Estimated by a model fitted to DFT

Task: estimate the ML-predicted hybrid DFT (HSE06) result for La on Hf's site next to Nb on Hf's site in HfO2 [Pca21] (remark: shallow levels aren't counted).
Answer: transition level above valence band (+1/0) 0.6 eV